Surrogate-model predictions

Crystal & System & Functional & Remark & Transition level above valence band (0/-2) [eV] \\
\hline
α-quartz SiO$_{2}$ & Sb$_\text{Si}$-Sc$_\text{Si}$ & ML-estimated HSE06 & shallow levels aren't counted & 5.58 \\